Estimated by a model fitted to DFT

According to ML-HSE06, Si at an Al site paired with an Y_Al substitution in theta-Al2O3 (remark: shallow levels aren't counted) has a +1/-1 ionization level above the VBM of 5.93 eV.
At the estimated HSE06 level, the S_O-Mn_i pair in β-Ga2O3 (remark: shallow levels aren't counted) shows a +1/0 thermodynamic level (from VBM) of 3.6 eV.
According to ML-predicted HSE06, Sr on Hf's site next to interstitial Mn in hafnon, HfSiO4 (remark: shallow levels aren't counted) has a ε(+3/+2) − E_V of 0.51 eV.
According to ML-estimated HSE06, a Be atom at an interstitial site beside the Si vacancy in diamond cubic Si (space group Fd-3m) (remark: shallow levels aren't counted) has a position of the 0/-1 level above the VBM of 0.94 eV.
At the estimated HSE06 level, the Co_i-F_i pair in monoclinic ZrO2 (remark: shallow levels aren't counted) shows a +1/0 ionization level above the VBM of 2.88 eV.
At the ML-estimated HSE06 level, substitutional germanium on the zirconium sublattice next to nitrogen substituting for oxygen in Hf0.5Zr0.5O2 in hafnia's polar orthorhombic form, with Hf and Zr in alternate (001) planes (remark: shallow levels aren't counted) shows a thermodynamic +5/+3 level above the valence band of 1.23 eV.
According to surrogate HSE06, As at a site normally held by N next to the N_Ga substitutional defect in wurtzite GaN (remark: shallow levels aren't counted) has a thermodynamic charge transition level (0/-1) from the valence band of 2.57 eV.
According to ML-HSE06, Ge at a site normally held by Si paired with an interstitial Li atom at nearest-neighbour distance in α-quartz SiO2 (remark: shallow levels aren't counted) has a transition level for +1/-1 relative to the VBM of 5.45 eV.
At the ML-HSE06 level, a S_F substitution beside Cl replacing a F atom in fluorite CaF2 (remark: shallow levels aren't counted) shows a (0/-1) level measured from the valence band maximum of 4.78 eV.
According to ML-estimated HSE06, nitrogen replacing a sulfur atom next to silicon in place of one molybdenum atom in 2H-MoS2 (space group P63/mmc) (remark: shallow levels aren't counted) has a transition level above valence band (-1/-2) of 0.92 eV.
According to ML-estimated HSE06, a complex of Al at a Ga site and a F atom at an interstitial site in cubic GaAs (remark: shallow levels aren't counted) has a +1/-1 ionization level above the VBM of 0.22 eV.
At the estimated HSE06 level, the Li_Ge-Si_Ge complex in hexagonal GeO2 (remark: shallow levels aren't counted) shows a ε(+1/0) above the valence band maximum of 1.43 eV.
At the surrogate HSE06 level, a nearest-neighbor pair of Sn replacing a Zn atom and a Nb atom occupying an In site in InGaZnO4 (space group P2/m) (an ordered alloy) (remark: shallow levels aren't counted) shows a transition level above valence band (+3/+2) of 2.62 eV.
At the surrogate HSE06 level, the Cl_C-Na_i complex in 3C-SiC (space group F-43m) (remark: shallow levels aren't counted) shows a position of the +3/+2 level above the VBM of 1.04 eV.